Surrogate-model predictions

Formula, Theory, Remark, Work of separation [J/m²]
body-centered cubic tungsten (110) on top of thorium tetrachloride (101), ML-estimated r2SCAN+rVV10, this method failed a lab check: work of separation, 0.7
iridium (100) on top of calcium metaantimonate (10-11), ML-estimated r2SCAN+rVV10, this method failed a lab check: work of separation, 2
ScPt (110) on top of tungsten disilicide (110), ML-estimated r2SCAN+rVV10, -, 3.2
dicobalt boride (101) on top of SiC2N4 (110), ML-estimated r2SCAN+rVV10, this method failed a lab check: work of separation, 0.6